Surrogate-model predictions

At the surrogate r²SCAN+rVV10 level, SrCaSn (100) [Pnma] on K2PdCl4 (001) [P4/mmm] shows an interfacial work of separation of 1.2 J m-2. At the surrogate r²SCAN+rVV10 level, CuAu3 (111) [Pm-3m] on LiNbO2 (0001) [P6_3/mmc] (remark: this method failed a lab check: work of separation) shows an interfacial work of separation of 1.1 J m-2.